| formula | method | remark | energy of formation ΔE$_f$ [eV per atom] |
|---|---|---|---|
| a-O$_{0.83}$H$_{0.17}$ (2.653 g/cc) | ML-r2SCAN+rVV10 | a learned potential made the glass | -0.47 |